Calculated results with some random noise added

With approximate HSE06, we obtain for an extra, interstitial oxygen atom beside tungsten on the hafnium site in monoclinic HfO2 (remark: W_Hf–O_i(-2) is lower with its parts further apart) a -1/-2 level relative to the VBM of 4.46 eV. With approximate HSE06, we obtain for the Ge vacancy adjacent to a single Li interstitial in diamond-cubic Ge (remark: the atom fills the vacancy) a binding energy (positive if they attract) (v_Ge(-3) + Li_i(+1) → v_Ge–Li_i(-2)) of 1.17 eV.